Machine-learning estimates, not calculations

P4/mmm FePt(001) on F-43m TbNiSb(100) was studied in ML-estimated r2SCAN+rVV10 (remark: this method failed a lab check: work of separation), where its work per unit area to separate the interface into two free surfaces equals 3.3 J m⁻².
Within ML-estimated r2SCAN+rVV10, V3Sb (110) covered by β-W (100) is found to have a work per unit area to separate the interface into two free surfaces of 6.5 J m⁻².
Within ML-estimated r2SCAN+rVV10, SrMg2N2 (10-11) covered by Li (110) (remark: this method failed a lab check: work of separation) is found to have a work per unit area to separate the interface into two free surfaces of 0.8 J m⁻².
Within ML-estimated r2SCAN+rVV10, YVO4 (100) covered by Ac (111) (remark: this method failed a lab check: work of separation) is found to have a work per unit area to separate the interface into two free surfaces of 1.7 J m⁻².
Nb (100) covered by SrHg (100) was studied in ML-estimated r2SCAN+rVV10, where its work per unit area to separate the interface into two free surfaces equals 2.3 J m⁻².
Within ML-estimated r2SCAN+rVV10, Ta4AlC3 (0001) covered by PdCoO2 (01-12) is found to have a work per unit area to separate the interface into two free surfaces of 3.9 J m⁻².
Within ML-estimated r2SCAN+rVV10, TiN (100) covered by ThN (100) is found to have a work per unit area to separate the interface into two free surfaces of 1.5 J m⁻².
Within ML-estimated r2SCAN+rVV10, Sr3SiO (010) covered by RbBr (100) is found to have a work per unit area to separate the interface into two free surfaces of 0.5 J m⁻².
LaP (100) covered by YNi2 (111) was studied in ML-estimated r2SCAN+rVV10 (remark: this method failed a lab check: work of separation), where its work per unit area to separate the interface into two free surfaces equals 2.1 J m⁻².
AlInP2 (100) [zincblende (110)] covered by Cu (110) was studied in ML-estimated r2SCAN+rVV10 (remark: this method failed a lab check: work of separation), where its work per unit area to separate the interface into two free surfaces equals 1.8 J m⁻².
HfIr3 (110) covered by Os (10-11) was studied in ML-estimated r2SCAN+rVV10, where its work per unit area to separate the interface into two free surfaces equals 5.7 J m⁻².
Within ML-estimated r2SCAN+rVV10, NbGa3 (101) covered by PmPo (100) is found to have a work per unit area to separate the interface into two free surfaces of 1.6 J m⁻².
tetragonal PbTiO3 (100) covered by NbIr (101) was studied in ML-estimated r2SCAN+rVV10 (remark: this method failed a lab check: work of separation), where its work per unit area to separate the interface into two free surfaces equals 2.1 J m⁻².
Within ML-estimated r2SCAN+rVV10, KMgF3 (100) covered by SrHg (100) (remark: this method failed a lab check: work of separation) is found to have a work per unit area to separate the interface into two free surfaces of 1 J m⁻².
Within ML-estimated r2SCAN+rVV10, AlGaN2 (100) [wurtzite (11-20)] covered by rhombohedral LaAlO3 (11-20) is found to have a work per unit area to separate the interface into two free surfaces of 2.2 J m⁻².
NiSb2 (010) covered by fcc Co (100) was studied in ML-estimated r2SCAN+rVV10, where its work per unit area to separate the interface into two free surfaces equals 2.3 J m⁻².
Within ML-estimated r2SCAN+rVV10, Sb(0001) on LiCl(001) (rock salt structure) (remark: this method failed a lab check: a work of adhesion's change between two substrates) is found to have a reversible work per unit area to separate the interface into two free surfaces of 0.2 J m⁻².
P-4m2 Si3Ge(110) [diamond structure (100)] on P21/m ZrSe3(001) was studied in ML-estimated r2SCAN+rVV10, where its work per unit area to separate the interface into two free surfaces equals 0.4 J m⁻².
Within ML-estimated r2SCAN+rVV10, Pm-3n Nb3Pt(110) on I4/m Ti5Te4(100) is found to have a work per unit area to separate the interface into two free surfaces of 2.1 J m⁻².
Within ML-estimated r2SCAN+rVV10, Sr2NI (0001) covered by ScTe (10-10) (remark: this method failed a lab check: work of separation) is found to have a work per unit area to separate the interface into two free surfaces of 0.6 J m⁻².
Within ML-estimated r2SCAN+rVV10, Fm-3m CaSe(100) on P-3m1 BaMg2P2(10-11) is found to have a work per unit area to separate the interface into two free surfaces of 0.8 J m⁻².
Within ML-estimated r2SCAN+rVV10, RbCaF3 (110) covered by cubic ZnS (110) is found to have a work per unit area to separate the interface into two free surfaces of 0.7 J m⁻².
VIr3 (111) covered by NdCd (100) was studied in ML-estimated r2SCAN+rVV10, where its work per unit area to separate the interface into two free surfaces equals 3.8 J m⁻².
Fm-3m TaC(100) on Fm-3m VN(100) was studied in ML-estimated r2SCAN+rVV10, where its work per unit area to separate the interface into two free surfaces equals 1.7 J m⁻².